These calculated values have been blurred a little, so none is exact

formula, space group, case, theory, remark, result
monoclinic HfO2, -, pair made of a Si substitutional on Hf and a Hf vacancy defect (SiHf–VHf), approximate HSE06, the host may rearrange around Si_Hf–v_Hf(0); Si_Hf–v_Hf can rearrange into a lower defect, transition level above valence band (0/-3) 1.59 eV
Ga2O3, C2/m, "C migration by the interstitial mechanism, β-phase, charge +4", approximate r²SCAN, -, migration barrier (along [0 1 0]) 1.3 eV
3C-SiC, F-43m, B on C's site next to a vacancy of Si, approximate HSE06, B_C–v_Si(-1) can rearrange into a lower defect; v_Si can rearrange into a lower defect, binding energy (positive if they attract) (Fermi level at the conduction band's bottom) 0.7 eV